Predictions of a model fitted to DFT for materials that may not exist (not calculations):

- GaLa3O9Te [Cc]: ML-r2SCAN meta-GGA clamped-ion dielectric permittivity ε(∞) 4.05
- Li4Y3VO8 [C2]: ML-HSE06 hybrid DFT clamped-ion dielectric permittivity ε(∞) 3.56
- P-421c Pd4S(100) on I-42d CuPN2(110): ML-r²SCAN+rVV10 with HSE06 band edges (remark: this method failed a lab check) E_c − E_F at the interface 2.17 eV
- amorphous Si60Ta40 oxide: ML-r²SCAN with HSE06's shift (remark: a learned potential made the glass; this method failed a lab check) estimated Tauc band gap 5.21 eV
- Cl8GeO3P2 (001) surface [P-1], from the bulk band edges: ML-r²SCAN+rVV10 E_vac − E_VBM 7.45 eV
- AlAs (110) with a Sn overlayer: ML-r2SCAN meta-GGA γ_int 0.64 J m-2
- Br2F2NaTi [C2/c]: ML-r²SCAN+U m_h* 11.0 m₀
- KTaO3/LaAl0.5Sc0.5O3 on La0.5Y0.5ScO3(001): an ML model of a dielectric-dependent hybrid + spin-orbit coupling (remark: this method failed a lab check) conduction band step from KTaO3 to LaAl0.5Sc0.5O3 2.61 eV
- copper calcium fluoride CuCaF4 [I-4]: ML-HSE06 hybrid DFT ΔE_f -2.92 eV per atom
- Y-Sr-In compound Y5SrIn2 [Pbam]: ML-r2SCAN meta-GGA elastic shear modulus 27.2 GPa
- PdPt3 [P63/mmc], (10-11) surface: ML-r2SCAN meta-GGA work function φ 5.30 eV
- MoO3 (100) covered by hexagonal BN (0001): ML-r²SCAN+rVV10 (remark: this method failed a lab check) W_sep 0.23 J m-2
- C7H9ClN4O2 [P-1], temperature: 300 K: ML-r2SCAN meta-GGA lattice contribution to thermal conductivity in the isotopically pure limit 1.52 W/(m·K)
- ordered BaTe0.2S0.8 [R-3m]: ML-r²SCANh static k value 12.7
- SrSnF6 [R-3], F vacancy: ML-r²SCAN with HSE06 band edges (remark: further charges may be stable) donor level (1+/0) above E_v 5.43 eV
- NaO (10-10)/Li2S (110) heterojunction: ML-r²SCAN+rVV10 with HSE06 band edges valence band step from Li2S to NaO -0.45 eV
- Al–B–O glass (36 at.% Al, 59 at.% B and 5 at.% O, density 2.314 g/cm³): ML-r²SCAN+rVV10 (remark: a learned potential made the glass) E_form -0.15 eV per atom
- Zr (0001) on top of In2Si2O7 (110): ML-r²SCAN+rVV10 with HSE06 band edges (remark: this method failed a lab check) E_c − E_F at the interface 0.18 eV
- Zn2FeMo2Nb(SeO4)6 [P1]: ML-r²SCAN+U ΔE_f -1.47 eV per atom
- gadolinium ruthenium silicide GdRu2Si2 [I4/mmm], migration of the gadolinium vacancy, path: the easiest: ML-r²SCAN on a learned potential's paths migration barrier 2.89 eV
- barium indium oxide Ba3In4O9 [R32]: ML-r2SCAN meta-GGA ΔE_f -2.24 eV per atom
- PBiTiOx glass (P:Bi:Ti = 45:39:16): ML-r²SCAN with HSE06's shift (remark: a learned potential made the glass; this method failed a lab check) estimated Tauc band gap 4.02 eV
- amorphous Pr2O3 on top of ML WS2: ML-r²SCAN with hybrid band edges (remark: a learned potential made the glass; this method failed a lab check; 4f levels left out) conduction band discontinuity (Pr2O3 relative to WS2) 3.18 eV
- Ge3O16TaV8 [P-4m2], neutral vacant oxygen site, O-rich chemical potentials: ML-r2SCAN meta-GGA formation energy E_f 4.45 eV